Learned estimates of DFT results for real and hypothetical materials (not first-principles results):

Compound	Theory	Remark	Valence band offset of the first layer with respect to the second layer [eV]
Mg$_{x}$Zn$_{1-x}$O (x = 0.3125)/Al$_{x}$Ga$_{1-x}$N (x = 0.375) interface grown on Al$_{0.5625}$Ga$_{0.4375}$N(0001)	ML-HSE06 + spin-orbit coupling	this method failed a lab check	0.12
In$_{x}$Ga$_{1-x}$As (x = 0.8125)/GaAs$_{1-x}$Sb$_{x}$ (x = 0.375) interface grown on In$_{0.625}$Al$_{0.375}$As(001)	ML-HSE06 + spin-orbit coupling	this method failed a lab check	-0.31
In$_{x}$Al$_{1-x}$P (x = 0.625)/In$_{0.0625}$Al$_{0.9375}$As$_{0.625}$Sb$_{0.375}$ interface grown on GaSb(001)	ML-HSE06 + spin-orbit coupling	this method failed a lab check	-0.34
AlAs0.75P0.25/InP on AlAs0.8125P0.1875(001)	ML-HSE06 + spin-orbit coupling	this method failed a lab check	-0.36
Zn$_{x}$Cd$_{1-x}$Se (x = 0.1875)/In$_{0.9375}$Ga$_{0.0625}$As$_{0.3125}$P$_{0.6875}$ interface grown on GaSb(001)	ML-HSE06 + spin-orbit coupling	this method failed a lab check	-0.59
GaAs$_{1-x}$P$_{x}$ (x = 0.125)/AlAs$_{1-x}$P$_{x}$ (x = 0.9375) interface grown on GaAs(110)	ML-HSE06 + spin-orbit coupling	this method failed a lab check	0.85
In$_{0.0625}$Al$_{0.75}$Ga$_{0.1875}$As$_{0.75}$P$_{0.25}$/In$_{x}$Ga$_{1-x}$P (x = 0.75) interface grown on GaAs(001)	ML-HSE06 + spin-orbit coupling	this method failed a lab check	-0.10
Al$_{x}$Ga$_{1-x}$Sb (x = 0.875)/In$_{x}$Al$_{1-x}$As (x = 0.25) interface grown on GaSb(001)	ML-HSE06 + spin-orbit coupling	this method failed a lab check	0.40